{"compound": "orthorhombic La4AlGe3", "space_group": "Pmm2", "method": "ML-vdW-DF-cx", "predicted E_gap [eV]": 0.00}
{"compound": "monoclinic CaMg(AsO4)F", "space_group": "C2/c", "system": "Mo substituting for As", "method": "ML-hybrid DFT (HSE06)", "remark": "further charges may be stable", "(+/0) CTL above the VBM [eV]": 4.54}
{"compound": "CaAs2Se4", "space_group": "R-3m", "system": "(0001) surface", "method": "ML-DFT (r2SCAN)", "E_vac − E_VBM [eV]": 5.85}
{"compound": "tetragonal CaBeSn2As4", "space_group": "I-4", "system": "missing As atom", "method": "ML-DD-RSH-CAM", "remark": "further charges may be stable", "(0/−) CTL above the VBM [eV]": 0.51}